At the ML-DFT-r2SCAN level, Ta2CrN3 (space group Immm, no. 71) shows a bulk modulus of 309 GPa.
At the ML-HSE06 with spin-orbit coupling where it matters, over all directions level, Mg2Sn3O8 (space group P6_3mc, no. 186) shows a mean electron effective mass of 0.31 m_e.
At the ML-DFT-r2SCAN level, amorphous S83La17 oxynitride with 10% N (remark: a learned potential made the glass) shows an estimated gap with tail states of 3.56 eV.
According to ML-DFT-r2SCAN, Ca dissolved in Mo at 450 K has a free energy of segregation to grain boundaries of -1.52 eV.